ML estimates for possibly hypothetical materials (not simulated directly).

Na2RuSnSe4(210) surface in Pmn21 (from the bulk band edges) was studied in ML-r2SCAN+rVV10, where its ionization potential (IP) equals 4.7 eV. Within ML-r2SCAN meta-GGA, the (100) surface of RaSrCuO3 in C2/m (from the bulk band edges) is found to have an ionization potential (IP) of 2.3 eV. Within ML-r2SCAN+rVV10, the (101) surface of Cu2MgGeTe4 in I-42m (from the bulk band edges) is found to have an ionization potential (IP) of 5.1 eV. Sr4Ta2O9(11-20) surface in P63/m (from the bulk band edges) was studied in ML-r2SCAN meta-GGA, where its ionization potential (IP) equals 4.5 eV.